Estimates for ideal, clean interfaces

| Crystal | Functional | Remark | Work of separation (WoS) [J/m²] |
|---|---|---|---|
| Ru(0001) [P63/mmc] on top of In(001) [I4/mmm] | surrogate r²SCAN+rVV10 | - | 2.95 |
| I4/mmm Gd2BiO2(001) on P41212 MgAs4(100) | surrogate r²SCAN+rVV10 | this method failed a lab check: work of separation | 1.89 |